None of the values below was calculated or measured; each is a machine-learned estimate of what the named method would yield. Some random noise has been added.

Evaluating the relaxed film-substrate work of separation for Na(110) on Si-terminated CoSi(111) with H at a coverage of 1.10 ML between them (remark: this method has passed no lab check, and failed one on pairs that react) with ML-estimated r2SCAN+rVV10 gives 1.4 J m-2.
If you need the work of separation after relaxation for W(110) on ZrN(001) with 9.5 atoms of C per square nanometre where the two meet (remark: not checked against measurements), ML-estimated DFT (r2SCAN) gives 2.2 J m-2.
With ML-estimated r2SCAN+rVV10, the separation energy per unit area (after relaxation, impurity kept on the side that minimizes the energy) for Bi(0001) deposited over 1.2e15 H atoms per square centimetre on Mo2N(100) (remark: this method has passed no lab check, and failed one on pairs that react) is 0.4 J m-2.
For a system consisting of CuAu(101)/NaF(001) with O at 7.2 atoms per nm² between film and substrate (remark: not checked against measurements), the ML-estimated DFT (r2SCAN) relaxed work of separation (impurity left on the energetically preferred surface) is 0.1 J m-2.
ML-estimated DFT (r2SCAN) work of adhesion (energy per area to part the interface into relaxed surfaces, leaving the impurity where the energy is lower) for the Mo(110)/polar orthorhombic hafnia-structured HfO2(100) interface after the addition of F at a dose of 5.3e14 cm^-2 (remark: not checked against measurements): about 1.7 J m-2.
System: Pt(111) deposited over N at a coverage of 3/4 ML on RuO2(110) (remark: this method has passed no lab check, and failed one on pairs that react); functional: ML-estimated r2SCAN+rVV10; interfacial work of separation: 0.4 J m-2.
Here the work of separation (relaxed, with the impurity staying on whichever surface gives the lower energy) for a film of Rh(111) on OsO2(101) with 2/3 ML of Ti at the interface (remark: not checked against measurements) is given by ML-estimated DFT (r2SCAN) as about 4.2 J m-2.
